Surrogate-model predictions

the orthorhombic Ca$_2$SnO$_4$(101)/cubic K$_2$Se(110) interface was studied in ML-estimated r2SCAN+rVV10, where its ideal work of separation (W$_{sep}$) equals 0.7 J m⁻². Within ML-estimated r2SCAN+rVV10, P6/mmm HfB2(11-20) on I4/mmm NbPd3(001) is found to have an ideal work of separation (W$_{sep}$) of 4.7 J m⁻². the cubic LiZn(100)/hexagonal GaS(0001) interface was studied in ML-estimated r2SCAN+rVV10 (remark: this method failed a lab check: work of separation), where its ideal work of separation (W$_{sep}$) equals 0.5 J m⁻². the hexagonal MgTe(10-10)/trigonal SnSe$_2$(0001) interface was studied in ML-estimated r2SCAN+rVV10, where its ideal work of separation (W$_{sep}$) equals 0.2 J m⁻². Ca(111)/molybdenum disilicide-structured WSi$_2$(001) was studied in ML-estimated r2SCAN+rVV10 (remark: this method has passed no lab check, and failed one on pairs that react), where its separation work equals 2.8 J m⁻². Bi(0001)/orthorhombic perovskite-structured LaGaO$_3$(010) was studied in ML-estimated r2SCAN+rVV10 (remark: this method failed a lab check: a work of adhesion's change between two substrates), where its separation work equals 1 J m⁻². Within ML-estimated r2SCAN+rVV10, Hf(0001) on B-ended W2B(001) (CuAl2 structure) (remark: this method has passed no lab check, and failed one on pairs that react) is found to have a separation work of 4.9 J m⁻². the cubic AcH$_2$(111)/monoclinic TaSb$_2$(001) interface was studied in ML-estimated r2SCAN+rVV10, where its ideal work of separation (W$_{sep}$) equals 1.8 J m⁻². Within ML-estimated r2SCAN+rVV10, the cubic MgIn$_2$S$_4$(100)/orthorhombic Ag$_2$O$_3$(010) interface is found to have an ideal work of separation (W$_{sep}$) of 2.1 J m⁻². the tetragonal MgGeP$_2$(100)/orthorhombic Ge$_2$ON$_2$(100) interface was studied in ML-estimated r2SCAN+rVV10, where its ideal work of separation (W$_{sep}$) equals 2.6 J m⁻². Within ML-estimated r2SCAN+rVV10, the rhombohedral NaHF$_2$(01-12)/tetragonal InGaP$_2$(100) [zincblende (110)] interface is found to have an ideal work of separation (W$_{sep}$) of 0.4 J m⁻². Within ML-estimated r2SCAN+rVV10, the cubic Ta(111)/hexagonal Ti(0001) interface is found to have an ideal work of separation (W$_{sep}$) of 4.9 J m⁻². Within ML-estimated r2SCAN+rVV10, the orthorhombic V$_3$B$_4$(110)/cubic MgPd(111) interface is found to have an ideal work of separation (W$_{sep}$) of 3.1 J m⁻². the monoclinic Ti$_8$Se$_3$(001)/trigonal AgScSe$_2$(10-10) interface was studied in ML-estimated r2SCAN+rVV10 (remark: this method failed a lab check: work of separation), where its ideal work of separation (W$_{sep}$) equals 1.8 J m⁻². Within ML-estimated r2SCAN+rVV10, Be(0001)/Hf-ended aluminium diboride-structured HfB$_2$(0001) (remark: this method has passed no lab check, and failed one on pairs that react) is found to have a separation work of 4.2 J m⁻². Within ML-estimated r2SCAN+rVV10, the hexagonal V$_2$AlC(0001)/cubic ThRh$_3$(111) interface is found to have an ideal work of separation (W$_{sep}$) of 5 J m⁻².